Rough figures, taken from calculations and perturbed at random

[approximate HSE06] monoclinic HfO2, S_O substitutional defect and the Cu_i defect side by side (remark: the host may rearrange around S_O–Cu_i(+8); S_O–Cu_i(+8) may not be converged; S_O–Cu_i(+7) may not be converged; the host may rearrange around S_O–Cu_i(+7); a level of S_O–Cu_i may be missing): CBM-referenced depth of ε(+8/+7) = 5.56 eV